Neural-network predictions for known or invented materials:

[ML-r2SCAN] MnAl12SbPd4 in P3m1: predicted band gap = 0.00 eV
[ML-r2SCAN] Co2 Ni8 Pt1 in C2/m: predicted band gap = 0.00 eV